Approximate values from a learned model for known or invented materials (not simulated directly).

Q: What does ML-r2SCAN+rVV10 give for amorphous Pb58Mo42 oxide (remark: a learned potential made the glass)?
A: The mass density (ρ) is 6.94 g cm⁻³.

Q: What does ML-r2SCAN+rVV10 give for amorphous C58Sc42 oxynitride with 29% N (remark: a learned potential made the glass)?
A: The mass density (ρ) is 3.61 g cm⁻³.

Q: What does ML-r2SCAN+rVV10 give for amorphous As50Ge15S35 (remark: a learned potential made the glass)?
A: The mass density (ρ) is 3.80 g cm⁻³.

Q: What does ML-r2SCAN+rVV10 give for amorphous 31.6Al$_{2}$O$_{3}$–39.5PbO–28.9HfO$_{2}$ (mol%) (remark: a learned potential made the glass)?
A: The mass density (ρ) is 6.61 g cm⁻³.

Task: estimate the ML-r2SCAN+rVV10 result for amorphous 44.8SnO$_{2}$–40.2HfO$_{2}$–14.9In$_{2}$O$_{3}$ (mol%) (remark: a learned potential made the glass).
Answer: mass density (ρ) 7.66 g cm⁻³

Q: What does ML-r2SCAN+rVV10 give for amorphous 67SiO$_{2}$–33ZnO (mol%) (remark: a learned potential made the glass)?
A: The mass density (ρ) is 2.98 g cm⁻³.

Q: What does ML-r2SCAN+rVV10 give for amorphous Ge79Hf21 oxide (remark: a learned potential made the glass)?
A: The mass density (ρ) is 4.79 g cm⁻³.

Q: What does ML-r2SCAN+rVV10 give for amorphous Si72Zr28 oxide (remark: a learned potential made the glass)?
A: The mass density (ρ) is 2.98 g cm⁻³.

Q: What does ML-r2SCAN+rVV10 give for amorphous Ge63Ir19Ga18 oxide (remark: a learned potential made the glass)?
A: The mass density (ρ) is 4.68 g cm⁻³.

Task: estimate the ML-r2SCAN+rVV10 result for amorphous Zn72Hf16Y12 oxide (remark: a learned potential made the glass).
Answer: mass density (ρ) 6.34 g cm⁻³

Task: estimate the ML-DFT (r2SCAN) result for amorphous Co$_{39}$Fe$_{27}$Ca$_{18}$Mg$_{16}$ alloy (remark: a learned potential made the glass).
Answer: mass density (ρ) 4.87 g cm⁻³

Q: What does ML-r2SCAN+rVV10 give for amorphous Zn46In43Sn11 oxide (remark: a learned potential made the glass)?
A: The mass density (ρ) is 6.39 g cm⁻³.

Q: What does ML-r2SCAN+rVV10 give for amorphous 48.9P$_{2}$O$_{5}$–31.6ZrO$_{2}$–18HfO$_{2}$–1.5Al$_{2}$O$_{3}$ (mol%) (remark: a learned potential made the glass)?
A: The mass density (ρ) is 3.61 g cm⁻³.

Task: estimate the ML-r2SCAN+rVV10 result for a-In$_{37}$S$_{63}$ (remark: a learned potential made the glass).
Answer: mass density (ρ) 4.44 g cm⁻³

Task: estimate the ML-r2SCAN+rVV10 result for amorphous 59.6SiO$_{2}$–34BaO–6.4P$_{2}$O$_{5}$ (mol%) (remark: a learned potential made the glass).
Answer: mass density (ρ) 3.57 g cm⁻³

Q: What does ML-r2SCAN+rVV10 give for amorphous 93HfO$_{2}$–7Sc$_{2}$O$_{3}$ (mol%) (remark: a learned potential made the glass)?
A: The mass density (ρ) is 8.92 g cm⁻³.

Q: What does ML-r2SCAN+rVV10 give for amorphous 66.3HfO$_{2}$–14.7MgO–13.7SiO$_{2}$–5.3B$_{2}$O$_{3}$ (mol%) (remark: a learned potential made the glass)?
A: The mass density (ρ) is 7.32 g cm⁻³.

Q: What does ML-r2SCAN+rVV10 give for amorphous 50Bi$_{2}$O$_{3}$–22.4La$_{2}$O$_{3}$–27.6HfO$_{2}$ (mol%) (remark: a learned potential made the glass)?
A: The mass density (ρ) is 7.88 g cm⁻³.

Q: What does ML-r2SCAN+rVV10 give for amorphous 48.5Al$_{2}$O$_{3}$–45.6Ta$_{2}$O$_{5}$–5.8SiO$_{2}$ (mol%) (remark: a learned potential made the glass)?
A: The mass density (ρ) is 5.77 g cm⁻³.

Task: estimate the ML-r2SCAN+rVV10 result for a-Sb$_{22}$Ge$_{15}$Te$_{63}$ (remark: a learned potential made the glass).
Answer: mass density (ρ) 5.72 g cm⁻³

Q: What does ML-DFT (r2SCAN) give for a-Ba$_{45}$B$_{45}$Nb$_{10}$ (remark: a learned potential made the glass)?
A: The mass density (ρ) is 4.40 g cm⁻³.

Task: estimate the ML-r2SCAN+rVV10 result for a-Si$_{0.82}$Zr$_{0.18}$O$_{0.396}$N$_{1.07}$ (remark: a learned potential made the glass).
Answer: mass density (ρ) 3.45 g cm⁻³

Q: What does ML-r2SCAN+rVV10 give for amorphous La88Zr12 oxide (remark: a learned potential made the glass)?
A: The mass density (ρ) is 6.14 g cm⁻³.

Task: estimate the ML-DFT (r2SCAN) result for amorphous Fe48Al28Ta16Si8 (remark: a learned potential made the glass).
Answer: mass density (ρ) 7.98 g cm⁻³

Q: What does ML-r2SCAN+rVV10 give for amorphous Zn39Ag34Ga27 oxide (remark: a learned potential made the glass)?
A: The mass density (ρ) is 6.14 g cm⁻³.

Q: What does ML-r2SCAN+rVV10 give for amorphous 31.6Al$_{2}$O$_{3}$–42.1HfO$_{2}$–26.3TiO$_{2}$ (mol%) (remark: a learned potential made the glass)?
A: The mass density (ρ) is 5.75 g cm⁻³.

Task: estimate the ML-r2SCAN+rVV10 result for amorphous S89Na11 oxynitride with 59% N (remark: a learned potential made the glass).
Answer: mass density (ρ) 2.93 g cm⁻³

Q: What does ML-DFT (r2SCAN) give for amorphous Ni69B23Co8 (remark: a learned potential made the glass)?
A: The mass density (ρ) is 8.36 g cm⁻³.

Task: estimate the ML-r2SCAN+rVV10 result for a-Ta$_{5}$Se$_{57}$Nb$_{38}$ (remark: a learned potential made the glass).
Answer: mass density (ρ) 6.12 g cm⁻³

Task: estimate the ML-r2SCAN+rVV10 result for a-Si$_{33}$Se$_{41}$Te$_{26}$ (remark: a learned potential made the glass).
Answer: mass density (ρ) 3.68 g cm⁻³

Q: What does ML-r2SCAN+rVV10 give for a-As$_{9}$Ti$_{19}$Te$_{72}$ (remark: a learned potential made the glass)?
A: The mass density (ρ) is 5.33 g cm⁻³.

Q: What does ML-r2SCAN+rVV10 give for amorphous Si61Sb25Sn14 oxide (remark: a learned potential made the glass)?
A: The mass density (ρ) is 3.58 g cm⁻³.